Machine-learning estimates for real and hypothetical materials (not calculations).

[ML-DFT-r2SCAN] KSrB5O9 (space group P2_1/c): electronic permittivity by r2SCAN = 2.50